Surrogate-model predictions

We ran ML-estimated r2SCAN+rVV10 on Pmmn Cu3Al(021) on Pmc21 AlInN2(010) [wurtzite (10-10)] (remark: this method failed a lab check: work of separation) and found that its work of separation is 2.08 J/m^2.

When R-3m PtCoO2(01-12) on I41/amd YVO4(100) is calculated with ML-estimated r2SCAN+rVV10 (remark: this method failed a lab check: work of separation), the work of separation is 1.18 J/m^2.

When the Re(0001)/Y4C5(110) interface is calculated with ML-estimated r2SCAN+rVV10, the work of separation is 3.25 J/m^2.

When Fd-3m LaRu2(110) on P-6m2 ZrTe(10-10) is calculated with ML-estimated r2SCAN+rVV10, the work of separation is 1.88 J/m^2.